ML-r2SCAN predicts that Sr₈V₆Zn₁₁In₂Ge (P222₁, No. 17) has a B/G ratio of 1.74.